{"compound": "film of Ti5Sn3 on Ge(111)", "method": "ML-r²SCAN with HSE06 band edges", "remark": "this method failed a lab check", "n-SBH [eV]": 0.57}
{"compound": "LiSrYSe3", "space_group": "C2/m", "method": "ML-r²SCAN+rVV10", "B_0 [GPa]": 48.8}
{"compound": "CsAgTe2Cl8", "space_group": "R-3", "method": "ML-HSE06", "estimated band-gap energy [eV]": 2.77}
{"compound": "Pt2GeO6", "space_group": "C2/m", "method": "ML-r²SCAN+rVV10", "formation energy per atom [eV/atom]": -1.01}
{"compound": "amorphous As24Ge76", "method": "ML-r2SCAN", "remark": "a learned potential made the glass", "static dielectric constant": 22.6}
{"compound": "film of Zr2Pd on GaN(0001)", "method": "ML-r2SCAN", "interfacial energy [J/m²]": -0.59}
{"compound": "HgZrN2", "space_group": "Pnma", "method": "ML-r2SCAN", "shear modulus [GPa]": 51}
{"compound": "Ba2Y(BO3)2I", "space_group": "P2_1/m", "system": "(001) facet", "method": "ML-r²SCAN+rVV10", "IP [eV]": 5.74}
{"compound": "P-6m2 WC(10-10) on Fm-3m GeTe(100)", "method": "ML-r²SCAN+rVV10 with HSE06 band edges", "remark": "this method failed a lab check", "n-SBH [eV]": 0.46}
{"compound": "AgP15", "space_group": "P-1", "system": "O incorporated on the P sublattice", "method": "an ML model of the study of a defect (r²SCAN+rVV10, against HSE06's band edges)", "remark": "further charges may be stable", "mid-gap defect formation energy in the most favourable chemical-potential limit [eV]": 1.60}
{"compound": "SrCa3CuBiS6", "space_group": "P-1", "method": "ML-HSE06", "estimated band-gap energy [eV]": 2.35}
{"compound": "film of VNi3 on InAs(001)", "method": "ML-r2SCAN", "interfacial energy [J/m²]": 0.90}